Estimates, from a fitted model

Columns: ML-estimated direct gap [electronvolts]; ML-estimated energy gap [eV]; ML-estimated formation enthalpy [eV atom⁻¹]
HgIn2SiSe6 = 1.97, 1.89, -0.55
B1.6Ga0.4O3 = 7.46, 6.04, -2.60
LiAsCdS4 = 3.22, 2.69, -0.62
Lu2S2.92Mg0.08 = 3.20, 3.25, -2.27
CuPO2 = 3.22, 3.39, -1.47
MgP2 = 2.35, 2.12, -0.53
Sn0.92Ga0.08O = 2.28, 1.68, -1.46
CaBeO2 = 6.90, 7.08, -3.19
Li4FePd2ClO7 = 2.11, 1.42, -1.48
RbH5O3 = 6.45, 6.23, -1.25
Al0.17Ga1.83O3 = 5.27, 5.10, -2.35
HfIrSb = 1.90, 1.84, -1.02
Ba3SrZn2As4 = 1.14, 0.99, -1.07
Sr0.2Ba0.8O = 3.93, 4.11, -2.89
Tl5Cr6RbS27 = 1.80, 1.35, -0.53
Ga0.16Al0.84N = 5.61, 5.43, -1.50